Surrogate-model predictions

| Compound | Functional | Remark | Result |
|---|---|---|---|
| Pm3̄m TmTl (110)/Pbam Ti₉Se₂ (010) stack | estimated r2SCAN+rVV10 | - | separation work 2.05 J/m² |
| Fm3̄m LiBr (100)/R3̄m NaHoS₂ (101̄4) stack | estimated r2SCAN+rVV10 | - | separation work 0.75 J/m² |
| R3̄m Bi₄Se₃ (0001)/P3₂21 SiO₂ (101̄0) stack | estimated r2SCAN+rVV10 | this method failed a lab check: work of separation | separation work 1.07 J/m² |
| Fd3̄m LaNi₂ (111)/Fd3̄m HfW₂ (111) stack | estimated r2SCAN+rVV10 | - | separation work 4.49 J/m² |
| P6/mmm NdGa₂ (0001)/I4̄2d CuBSe₂ (110) stack | estimated r2SCAN+rVV10 | this method failed a lab check: work of separation | separation work 1.83 J/m² |
| Cmc2₁ SrBi₂Ta₂O₉ (100)/R3̄ La₄Ti₃O₁₂ (101̄4) stack | estimated r2SCAN+rVV10 | - | separation work 1.75 J/m² |
| Fm3̄m Pt (100)/Cmcm HfSi₂ (010) stack | estimated r2SCAN+rVV10 | - | separation work 5.32 J/m² |
| R-3m NiCl2(0001) on I41/amd BaCu2O2(001) | estimated r2SCAN+rVV10 | - | separation work 0.39 J/m² |
| P6₃/mmc Zn (0001)/F4̄3m LuNiSb (110) stack | estimated r2SCAN+rVV10 | this method failed a lab check: work of separation | separation work 1.63 J/m² |
| P6₃/mmc BaAgP (101̄0)/I4/mmm SnF₄ (001) stack | estimated r2SCAN+rVV10 | - | separation work 0.37 J/m² |
| film of Y (0001) on B-terminated MgB₂ (0001) (aluminium diboride type) | estimated r2SCAN+rVV10 | this method has passed no lab check, and failed one on pairs that react | ideal work of separation (W_sep) 5.03 J/m² |
| I4/mcm W₅Si₃ (110)/R3̄m SrZrN₂ (101̄4) stack | estimated r2SCAN+rVV10 | this method failed a lab check: work of separation | separation work 2.05 J/m² |